Machine-learning estimates, not calculations

Task: estimate the ML-predicted HSE06 result for a defect pair of Be in an interstitial position and a Zr vacancy in baddeleyite (zirconium oxide).
Answer: binding energy for V_Zr′′′′ + Be_i^{••} -> (V_Zr-Be_i)′′ (positive = bound) 4.09 eV

Task: estimate the estimated HSE06 result for La on Al's site next to a vacancy of Al in theta-Al2O3 (C2/m).
Answer: binding energy for E_F = E_v + E_g/2 (positive = bound) 0.64 eV